Machine-learning estimates for real and hypothetical materials (not calculations).

According to ML-r2SCAN, amorphous Ge₂₉Se₃₃S₃₈ (remark: a learned potential made the glass) has an ε_s of 6.45.
At the ML-r2SCAN level, amorphous 59.3ZrO₂·24.4TiO₂·11.6B₂O₃·4.7Ta₂O₅ (remark: a learned potential made the glass) shows an ε_s of 19.7.
At the ML-r2SCAN level, amorphous 53.8TiO₂·25La₂O₃·16.2ZrO₂·5SiO₂ (remark: a learned potential made the glass) shows an ε_s of 24.0.
At the ML-r2SCAN level, amorphous Zr93Fe7 oxide (remark: a learned potential made the glass) shows an ε_s of 23.8.
At the ML-r2SCAN level, amorphous Al₀.₈₅Si₀.₁₅O₀.₉₂₃N₀.₄₃₄ (remark: a learned potential made the glass) shows an ε_s of 8.8.
At the ML-r2SCAN level, amorphous 70.1TiO₂·24.7Ta₂O₅·5.2Al₂O₃ (remark: a learned potential made the glass) shows an ε_s of 22.5.
According to ML-r2SCAN, amorphous Si63B22P15 oxide (remark: a learned potential made the glass) has an ε_s of 3.84.
At the ML-r2SCAN level, amorphous Al61Si39 oxynitride with 43% N (remark: a learned potential made the glass) shows an ε_s of 8.5.